Rough figures, taken from calculations and perturbed at random

ferroelectric orthorhombic hafnium oxide, Sr–Ta defect pair (Sr_{Hf}–Ta_{Hf}) by approximate DFT-HSE06 (remark: some electrons of Sr_Hf–Ta_Hf(-4) may be the host's own) → trap level Et − Ev (−2/−4) 6.12 eV
4H-silicon carbide [P6_3mc], Be–S defect pair (Be_{Si}–S_{C}) by approximate DFT-HSE06 → trap level Et − Ev (+1/0) 0.01 eV